Machine-learning estimates for real and hypothetical materials:

Q: What does ML-r²SCANh give for HoGaO3 [P6_3cm, #185]?
A: The static dielectric constant is 12.

Q: What does ML-r²SCAN+rVV10 and HSE06 give for C13H6HgN4OS2 [C2/c, #15]?
A: The static dielectric constant is 5.0.

Task: estimate the ML-r²SCAN+U and HSE06 result for NaCrO2 (sodium chromite) [R-3m, #166].
Answer: static dielectric constant 9

Task: estimate the ML-DFT (r2SCAN) result for GaGe7Bi2AsO22 [C2/c, #15].
Answer: static dielectric constant 15

Task: estimate the ML-r²SCAN+U and HSE06 result for CaCoSi4O10 [Ccce, #68].
Answer: static dielectric constant 5.5

Q: What does ML-DFT (r2SCAN) give for Ga2Mo3O12 [Pba2]?
A: The static dielectric constant is 7.

Q: What does ML-HSEsol give for V2SeS4 [I-4]?
A: The static dielectric constant is 13.

Task: estimate the ML-r²SCAN+U and HSE06 result for Mo2WO9 [Cm, #8].
Answer: static dielectric constant 23